| formula | symmetry | case | method | remark | result |
|---|---|---|---|---|---|
| ZnGeP₂ | I4̄2d, no. 122 | (101) surface, from the bulk band edges | ML-hybrid DFT (HSE06) | - | ionization potential 5.07 eV |
| MoNi₃ on a ZnSe (001) substrate | - | - | ML-r²SCAN with HSE06 band edges | this method failed a lab check | electron Schottky barrier 1.42 eV |